Approximate values: calculated results with some random noise added.

For reference, the approximate DFT (r2SCAN) upper-bound estimate of the (1 0 0) in-plane migration energy barrier for diffusion of interstitial aluminum in orthorhombic Si<sub>2</sub>N<sub>2</sub>O (3+ charge state) is about 3.7 eV.
Turning to Cl migration by the interstitial mechanism in Ga2O3 (C2/m, β-phase, charge -1), the approximate DFT (r2SCAN) upper-bound estimate of the (2 0 -1) in-plane migration energy barrier amounts to about 2.3 eV.
The short answer is that the approximate DFT (r2SCAN) three-dimensional diffusion barrier (upper limit) for B migration by the interstitial mechanism in InGaAs2 (P-4m2, ordered zinc-blende, charge +1) is 1.36 eV.
Entry for C migration by the interstitial mechanism in HfZrO4 (Pc, ordered ferroelectric, charge -2): approximate DFT (r2SCAN) upper-bound estimate of the (0 1 0) in-plane migration energy barrier = 1.55 eV.
Question: For As migration by the interstitial mechanism in WSe2 (P63/mmc, bulk 2H, charge 0, unpaired electrons: 1), what is the three-dimensional diffusion barrier (upper limit) in approximate DFT (r2SCAN)? Answer: about 3.01 eV.
For vacancy-assisted diffusion of substitutional carbon on oxygen sites in wurtzite BeO (2- charge state) (remark: At the highest saddle the closed shell isn't the lowest electronic state), the three-dimensional diffusion barrier (upper limit) expected from approximate DFT (r2SCAN) is about 5.59 eV.
With the approximate DFT (r2SCAN) functional, the three-dimensional diffusion barrier (upper limit) for vacancy-assisted diffusion of substitutional aluminum on nickel sites in orthorhombic NiSi works out to about 2.7 eV.
